compound; space group; theory; lowest plasmon energy ħω_pl [eV]
Sc2NiAg4Si2; I4/mmm, tetragonal; ML-r2SCAN meta-GGA; 13
YPd2Si2; C2/m, monoclinic; ML-r2SCAN meta-GGA; 16
LaEr2Cu3; Pm-3m, cubic; ML-r2SCAN meta-GGA; 12
AgGaGe3; C2/m, monoclinic; ML-r2SCAN meta-GGA; 15
HfTiGaC; P-3m1, trigonal; ML-r2SCAN meta-GGA; 17
AuZr4S8; R-3m, rhombohedral; ML-r2SCAN meta-GGA; 1
Co2Zn2Sn; C2/c, monoclinic; ML-r2SCAN meta-GGA; 15
ZrV3N2As2; P3m1; ML-r2SCAN meta-GGA; 19
Ni2PdS4; Fd-3m, cubic; ML-r2SCAN meta-GGA; 20
La5PtSb2; Pbam, orthorhombic; ML-r2SCAN+rVV10; 12
Ba2NiSb2; C2/m; ML-r2SCAN+rVV10; 11
YPtZn2; Cmcm, orthorhombic; ML-r2SCAN meta-GGA; 13